Estimated by a model fitted to DFT

lead(001)/rutile-structured zinc fluoride (100) interface / ML-r2SCAN+rVV10 (remark: this method has passed no lab check, and failed one on pairs that react) / work of separation 0.39 J/m²